# Estimates from a network trained on simulations for known or invented materials

| compound | functional | remark | result |
|---|---|---|---|
| a-Y0.43Si0.35Mg0.14Ti0.08O1.645 | ML-hybrid DFT (HSE06) | a learned potential made the glass | predicted E_g (with band tails) 4.82 eV |
| a-As22Ge40S38 | ML-hybrid DFT (HSE06) | a learned potential made the glass | predicted electronic gap not counting tail states 1.87 eV |
| amorphous Ga12Te40Se48 | ML-r2SCAN+D3 | a learned potential made the glass | predicted electronic gap not counting tail states 1.05 eV |
| a-Ge7S63Si30 | ML-r2SCAN+D3 | a learned potential made the glass | predicted electronic gap not counting tail states 2.75 eV |
| a-Si0.5Al0.4Ta0.1OxNy (N/(N+O) = 0.08) | ML-DFT (r2SCAN) | a learned potential made the glass | predicted E_g (with band tails) 3.48 eV |
| amorphous Si49Y44Mg7 oxynitride with 27% N | ML-DFT (r2SCAN) | a learned potential made the glass | predicted E_g (with band tails) 3.56 eV |
| amorphous Si₂₇.₅₄Ta₄.₂₆Y₀.₉₈O₆₇.₂₁ | ML-DFT (r2SCAN) | a learned potential made the glass | predicted E_g (with band tails) 4.35 eV |
| amorphous Ge14As15Se71 | ML-hybrid DFT (HSE06) | a learned potential made the glass | predicted electronic gap not counting tail states 2.34 eV |
| a-S66Se9Si25 | ML-r2SCAN+D3 | a learned potential made the glass | predicted electronic gap not counting tail states 2.78 eV |
| amorphous Al44La30Si26 oxide | ML-DFT (r2SCAN) | a learned potential made the glass | predicted E_g (with band tails) 4.33 eV |
| a-Si0.88Y0.05La0.04Sc0.03O1.94 | ML-hybrid DFT (HSE06) | a learned potential made the glass | predicted E_g (with band tails) 6.07 eV |
| a-La0.54Si0.37Ti0.09OxNy (N/(N+O) = 0.35) | ML-hybrid DFT (HSE06) | a learned potential made the glass | predicted E_g (with band tails) 3.71 eV |
| a-Ge15Sb20Se65 | ML-hybrid DFT (HSE06) | a learned potential made the glass | predicted electronic gap not counting tail states 2.16 eV |
| a-Si0.36Ba0.35Y0.29OxNy (N/(N+O) = 0.36) | ML-hybrid DFT (HSE06) | a learned potential made the glass | predicted E_g (with band tails) 3.32 eV |
| a-La0.53Mg0.29Si0.18O1.445 | ML-DFT (r2SCAN) | a learned potential made the glass | predicted E_g (with band tails) 4.05 eV |
| a-Sb22Se72Si6 | ML-hybrid DFT (HSE06) | a learned potential made the glass | predicted electronic gap not counting tail states 1.67 eV |
| a-Ge26Sb15Te59 | ML-r2SCAN+D3 | a learned potential made the glass | predicted electronic gap not counting tail states 0.94 eV |
| amorphous Si82Mg18 oxide | ML-hybrid DFT (HSE06) | a learned potential made the glass | predicted E_g (with band tails) 5.70 eV |
| a-Sb20Se39Te41 | ML-hybrid DFT (HSE06) | a learned potential made the glass | predicted electronic gap not counting tail states 1.24 eV |
| a-Si0.58Sc0.26Ta0.1Ti0.06OxNy (N/(N+O) = 0.13) | ML-DFT (r2SCAN) | a learned potential made the glass | predicted E_g (with band tails) 2.92 eV |
| a-Ge0.67Ti0.2Al0.13O1.935 | ML-DFT (r2SCAN) | a learned potential made the glass | predicted E_g (with band tails) 3.41 eV |
| a-Si0.65Y0.27Al0.08O1.825 | ML-DFT (r2SCAN) | a learned potential made the glass | predicted E_g (with band tails) 4.72 eV |
| a-Si0.85Y0.12Ti0.03OxNy (N/(N+O) = 0.38) | ML-hybrid DFT (HSE06) | a learned potential made the glass | predicted E_g (with band tails) 3.69 eV |
| a-Ge17S34Se38Ti11 | ML-r2SCAN+D3 | a learned potential made the glass | predicted electronic gap not counting tail states 1.71 eV |
| amorphous As14Sb5S81 | ML-hybrid DFT (HSE06) | a learned potential made the glass | predicted electronic gap not counting tail states 2.67 eV |
| a-Y0.64La0.33Ta0.03O1.53 | ML-DFT (r2SCAN) | a learned potential made the glass | predicted E_g (with band tails) 3.85 eV |
| amorphous Si51Pt49 oxynitride with 27% N | ML-DFT (r2SCAN) | a learned potential made the glass | predicted E_g (with band tails) 2.14 eV |
| amorphous La55Si32Y13 oxynitride with 23% N | ML-hybrid DFT (HSE06) | a learned potential made the glass | predicted E_g (with band tails) 4.05 eV |
| a-Ge12Se38Si14Te36 | ML-hybrid DFT (HSE06) | a learned potential made the glass | predicted electronic gap not counting tail states 1.79 eV |
| a-As33Se67 | ML-hybrid DFT (HSE06) | a learned potential made the glass | predicted electronic gap not counting tail states 2.18 eV |
| a-As11Sb14Si13Te62 | ML-hybrid DFT (HSE06) | a learned potential made the glass | predicted electronic gap not counting tail states 1.44 eV |
| a-Si0.57Mg0.36La0.07OxNy (N/(N+O) = 0.08) | ML-DFT (r2SCAN) | a learned potential made the glass | predicted E_g (with band tails) 3.75 eV |